Learned estimates of DFT results for known or invented materials (not calculations)

BaMoSe3 (No. 20)
functional: ML-r2SCAN+U
hole mass: 1.24 m_e

Sr6Sn2NS (No. 225)
functional: ML-r2SCAN, quasi-harmonic to first order
mean linear thermal expansion at 300 K by r2SCAN: 14.0 10⁻⁶/K